Estimated by a model fitted to DFT

estimated r²SCAN+rVV10 predicts that Fm-3m Co(100) on P3221 SiO2(10-11) (remark: this method failed a lab check: work of separation) has a separation work of 2.11 J/m^2.

estimated r²SCAN+rVV10 predicts that Pnma TiSi(001) on Cmcm HfGe2(010) has a separation work of 2.74 J/m^2.

estimated r²SCAN+rVV10 gives P63/mcm Ti5Si3(0001) on Imm2 Cu2SnTe3(101) a separation work of 2.63 J/m^2.

estimated r²SCAN+rVV10 gives P21/c Sr2B2O5(001) on Pnma YScO3(100) a separation work of 1.41 J/m^2.

estimated r²SCAN+rVV10 gives a film of orthorhombic NiGe(101) on cubic AlAs(111)B (remark: this method failed a lab check: work of separation) a separation work of 1.76 J/m^2.

estimated r²SCAN+rVV10 gives a film of CsCl-type TmTl(100) on marcasite-type NiSb2(010) a separation work of 2.51 J/m^2.

estimated r²SCAN+rVV10 gives a film of fcc Ni(100) on hexagonal TaSi2(10-10) a separation work of 4.44 J/m^2.

estimated r²SCAN+rVV10 gives a film of orthorhombic TiGe2(001) on cubic Mg2Ge(110) (remark: this method failed a lab check: work of separation) a separation work of 1.73 J/m^2.

estimated r²SCAN+rVV10 gives a film of tetragonal MnAl(001) on tetragonal AlInP2(100) [zincblende (110)] (remark: this method failed a lab check: work of separation) a separation work of 2.31 J/m^2.

estimated r²SCAN+rVV10 gives a film of tetragonal Ti5Se4(100) on tetragonal TiAl3(001) a separation work of 1.4 J/m^2.

estimated r²SCAN+rVV10 predicts that a film of bcc W(111) on trigonal La2O3(01-11) (remark: this method failed a lab check: work of separation) has a separation work of 1.74 J/m^2.

estimated r²SCAN+rVV10 gives a film of hexagonal AlB2(0001) on orthorhombic Pd3S(111) a separation work of 4.3 J/m^2.

estimated r²SCAN+rVV10 gives a film of tetragonal Mo5Si3(110) on tetragonal Nb5Se4(100) a separation work of 1.47 J/m^2.

estimated r²SCAN+rVV10 predicts that R-3m TlBiS2(10-14) on Pnma MoO3(100) has a separation work of 0.39 J/m^2.

estimated r²SCAN+rVV10 predicts that P63/mmc BN(0001) on I4/mmm Na4OI2(001) has a separation work of 0.2 J/m^2.

estimated r²SCAN+rVV10 predicts that a film of orthorhombic Pt3Ge2(100) on orthorhombic Pd2B(110) has a separation work of 2.81 J/m^2.

estimated r²SCAN+rVV10 gives a film of orthorhombic CoB(210) on tetragonal W2B(001) a separation work of 5.61 J/m^2.

estimated r²SCAN+rVV10 gives a film of tetragonal PdHg(101) on rhombohedral B(10-11) (remark: this method failed a lab check: work of separation) a separation work of 2.51 J/m^2.

estimated r²SCAN+rVV10 gives Fm-3m Pb(111) on P-3m1 NiTe2(0001) a separation work of 0.76 J/m^2.

estimated r²SCAN+rVV10 gives Fm-3m TiN(100) on Pnma SrZrO3(010) (remark: this method failed a lab check: work of separation) a separation work of 2.19 J/m^2.

estimated r²SCAN+rVV10 gives a film of rhombohedral ZnCO3(10-14) on β-TeO3(10-11) a separation work of 0.69 J/m^2.

estimated r²SCAN+rVV10 predicts that a film of rhombohedral MoB2(01-12) on cubic NaCl(100) (remark: this method failed a lab check: work of separation) has a separation work of 0.7 J/m^2.

estimated r²SCAN+rVV10 gives a film of orthorhombic InSbS3(001) on cubic YN(100) a separation work of 0.72 J/m^2.

estimated r²SCAN+rVV10 predicts that a film of cubic Ca(100) on fluorite-type NiSi2(111) has a separation work of 2.29 J/m^2.